Output of a DFT surrogate for materials that may not exist (not calculations)

compound  space group  functional  ΔE$_{f}$ [eV per atom]
tetragonal Sr$_{2}$AgNdO$_{4}$  P4/nmm, No. 129  ML-DFT (r2SCAN)  -2.61
cubic AcY$_{3}$Pa$_{4}$C$_{8}$  Fm$\bar{3}$m, No. 225  ML-DFT (r2SCAN)  -0.41
hexagonal Ca$_{5}$Mg$_{5}$GaAg$_{5}$  P6$_{3}$/mcm, No. 193  ML-DFT (r2SCAN)  -0.26
trigonal LaBeP$_{2}$  P$\bar{3}$m1, No. 164  ML-DFT (r2SCAN)  -0.94
rhombohedral SrCu$_{4}$P$_{2}$  R$\bar{3}$m, No. 166  ML-DFT (r2SCAN)  -0.47
monoclinic HfTaSi$_{2}$  P2$_{1}$/m, No. 11  ML-DFT-PBEsol  -0.69
monoclinic ZnMo$_{2}$O$_{7}$  P2/c, No. 13  ML-r2SCAN+U  -1.89
Sr8CuSn7O24  P-1  ML-r2SCANh  -2.33
orthorhombic H$_{6}$GeC$_{3}$ONF$_{5}$  Pnma, No. 62  ML-DFT (r2SCAN)  -1.20
triclinic Te$_{5}$Se$_{8}$S$_{8}$O$_{5}$  P$\bar{1}$, No. 2  ML-DFT (r2SCAN)  -0.21
cubic Ta$_{3}$Ag$_{2}$N  P4$_{1}$32, No. 213  ML-DFT (r2SCAN)  -0.31
monoclinic KNb$_{3}$O$_{6}$F$_{3}$  C2, No. 5  ML-DFT (r2SCAN)  -3.05
trigonal Gd$_{3}$Sc$_{4}$Al$_{2}$N$_{9}$  P3$_{1}$, No. 144  ML-DFT (r2SCAN)  -1.78
cubic VZnGa  F$\bar{4}$3m, No. 216  ML-DFT (r2SCAN)  -0.04
NTi4Pt5  P4/mmm  ML-DFT (r2SCAN)  -1.07
trigonal Ac$_{2}$O$_{3}$ (actinium oxide)  P3$_{2}$, No. 145  ML-PBE0  -3.39
orthorhombic Sr$_{2}$SnSe$_{2}$S$_{2}$  Ama2, No. 40  ML-r2SCAN+rVV10  -1.61
Pd6BiSb  P4/mmm  ML-DFT (r2SCAN)  -0.28
orthorhombic Sc$_{2}$HfAl$_{9}$  Pmmm, No. 47  ML-DFT (r2SCAN)  -0.43
orthorhombic Ti$_{6}$AlPb$_{3}$O$_{11}$  Pmc2$_{1}$, No. 26  ML-r2SCAN+U+rVV10  -2.65
monoclinic Zn$_{3}$PI$_{3}$  Pm, No. 6  ML-r2SCAN+rVV10  -0.53
YBi15I48  Cm  ML-HSE06+D3  -0.53
tetragonal CeVAl$_{2}$  P4/mmm, No. 123  ML-DFT (r2SCAN)  -0.28
CoRhZn3  Cmcm, no. 63  ML-DFT (r2SCAN)  -0.20
orthorhombic MgGa$_{2}$GeN$_{4}$  Cmc2$_{1}$, No. 36  ML-r2SCAN+rVV10  -0.71
monoclinic LuAlIn$_{7}$AgSe$_{22}$  P2$_{1}$/c, No. 14  ML-r2SCAN+rVV10  -0.58
triclinic BaLa$_{3}$Y$_{2}$LuHfO$_{12}$  P$\bar{1}$, No. 2  ML-DFT (r2SCAN)  -3.74
monoclinic SrAgCuGeS$_{4}$  C2/c, No. 15  ML-hybrid DFT (HSE06)  -0.87
YThGe2  P31m  ML-DFT (r2SCAN)  -0.87
Bi2Cu3O6  I-43m  ML-hybrid DFT (HSE06)  -0.83
cubic HfAs  P2$_{1}$3, No. 198  ML-DFT (r2SCAN)  -1.00
Y4Re3BPt4Rh8  Pccm  ML-DFT (r2SCAN)  -0.69